MgZn2S3 (Fdd2) | ML-r2SCAN meta-GGA | energy separation between the two highest valence bands 0.00 eV
Eu4In2Se2S5 (P4/mbm) | ML-r²SCAN+rVV10 | energy separation between the two highest valence bands 0.00 eV
NaTaMnAgO7 (R3m) | ML-r2SCAN meta-GGA | energy separation between the two highest valence bands 0.01 eV
LaPN2 (C2/c) | ML-r2SCAN meta-GGA | energy separation between the two highest valence bands 0.23 eV
LaLuMoO6 (P312) | ML-r2SCAN meta-GGA | energy separation between the two highest valence bands 0.11 eV
KNa2P (Pmmn) | ML-r²SCAN+rVV10 | energy separation between the two highest valence bands 0.01 eV
Al2Rh2Cl9F3 (Fdd2) | ML-r2SCAN meta-GGA | energy separation between the two highest valence bands 0.01 eV
SrHo2O4 (Cmcm) | ML-r2SCAN meta-GGA | energy separation between the two highest valence bands 0.00 eV
Sr3BeMo6Cl18 (R-3c) | ML-r²SCAN+rVV10 | energy separation between the two highest valence bands 0.00 eV
MnIF (P4/nmm) | ML-r²SCAN+rVV10 | energy separation between the two highest valence bands 0.01 eV
Na4TiO4 (P-1) | ML-r2SCAN meta-GGA | energy separation between the two highest valence bands 0.00 eV
Ra2TiSe4 (I4/mmm) | ML-r²SCAN+rVV10 | energy separation between the two highest valence bands 0.01 eV